Estimates for ideal, clean interfaces

tetragonal Bi2OS2(001) on a trigonal MgBr2(0001) substrate / ML-estimated r2SCAN+rVV10 / work per unit area to separate the interface into two free surfaces: 0.23 J/m²
P4/mmm NbIr(101) on I41md NbP(101) / ML-estimated r2SCAN+rVV10 / work per unit area to separate the interface into two free surfaces: 4.16 J/m²
Fd-3m Ge(110) on R-3m NaHF2(01-12) / ML-estimated r2SCAN+rVV10 / work per unit area to separate the interface into two free surfaces: 0.27 J/m²
Pm-3m NdHg(100) on P63/mmc Ta4AlC3(0001) / ML-estimated r2SCAN+rVV10 / work per unit area to separate the interface into two free surfaces: 3.02 J/m²
P-3m1 Pr2O2S(0001) on F-43m AlAs(110) / ML-estimated r2SCAN+rVV10 / work per unit area to separate the interface into two free surfaces: 0.87 J/m²
hexagonal ZrNi3(10-10) on a monoclinic Ga2S3(010) substrate / ML-estimated r2SCAN+rVV10 (remark: this method failed a lab check: work of separation) / work per unit area to separate the interface into two free surfaces: 2.05 J/m²
Pm-3n Nb3Sn(110) on Fm-3m PtIn2(110) / ML-estimated r2SCAN+rVV10 / work per unit area to separate the interface into two free surfaces: 3.25 J/m²
cubic Rb3AuO(100) on a cubic LaN(100) substrate / ML-estimated r2SCAN+rVV10 / work per unit area to separate the interface into two free surfaces: 0.56 J/m²
La(001)/Mg-ended aluminium diboride-type MgB2(0001) stack / ML-estimated r2SCAN+rVV10 (remark: this method has passed no lab check, and failed one on pairs that react) / reversible work per unit area to separate the interface into two free surfaces: 1.6 J/m²
tetragonal Sn(110) on a tetragonal BaTe3(001) substrate / ML-estimated r2SCAN+rVV10 (remark: this method failed a lab check: work of separation) / work per unit area to separate the interface into two free surfaces: 0.53 J/m²
cubic Li2Te(111) on a rhombohedral Th3N4(0001) substrate / ML-estimated r2SCAN+rVV10 / work per unit area to separate the interface into two free surfaces: 0.57 J/m²
orthorhombic Hf3AlN(001) on a cubic SiGe(110) substrate / ML-estimated r2SCAN+rVV10 (remark: this method failed a lab check: work of separation) / work per unit area to separate the interface into two free surfaces: 2.74 J/m²
orthorhombic BaAg2(112) on a tetragonal Mo3B2(100) substrate / ML-estimated r2SCAN+rVV10 / work per unit area to separate the interface into two free surfaces: 2.15 J/m²
cubic Fe3Al(111) on a cubic ScAl3(100) substrate / ML-estimated r2SCAN+rVV10 / work per unit area to separate the interface into two free surfaces: 3.39 J/m²
P63/mmc Be(0001) on I-42d MgGeP2(101) / ML-estimated r2SCAN+rVV10 (remark: this method failed a lab check: work of separation) / work per unit area to separate the interface into two free surfaces: 1.21 J/m²
monoclinic TaTe2(20-1) on an orthorhombic Sr2SnS4(010) substrate / ML-estimated r2SCAN+rVV10 (remark: this method failed a lab check: work of separation) / work per unit area to separate the interface into two free surfaces: 0.37 J/m²
hexagonal Ru7B3(10-10) on a tetragonal TaAs(001) substrate / ML-estimated r2SCAN+rVV10 / work per unit area to separate the interface into two free surfaces: 5.48 J/m²
cubic YZn(100) on a cubic Rh(100) substrate / ML-estimated r2SCAN+rVV10 / work per unit area to separate the interface into two free surfaces: 4.5 J/m²
Pm-3m HfIr3(110) on P63/mmc PdTe(10-11) / ML-estimated r2SCAN+rVV10 / work per unit area to separate the interface into two free surfaces: 3.09 J/m²
hexagonal Ta2GaC(0001) on a hexagonal ThNi2(10-10) substrate / ML-estimated r2SCAN+rVV10 / work per unit area to separate the interface into two free surfaces: 5.22 J/m²
cubic TiRu(111) on a cubic V3Si(111) substrate / ML-estimated r2SCAN+rVV10 / work per unit area to separate the interface into two free surfaces: 4.85 J/m²
Pm-3m Ni3Ge(111) on Pm-3m BaNbO3(111) / ML-estimated r2SCAN+rVV10 / work per unit area to separate the interface into two free surfaces: 2.98 J/m²
cubic HfRu(100) on a cubic ZnTe(110) substrate / ML-estimated r2SCAN+rVV10 (remark: this method failed a lab check: work of separation) / work per unit area to separate the interface into two free surfaces: 2.14 J/m²
hexagonal Hf5Al3N(10-11) on a tetragonal MnGa(001) substrate / ML-estimated r2SCAN+rVV10 / work per unit area to separate the interface into two free surfaces: 3.37 J/m²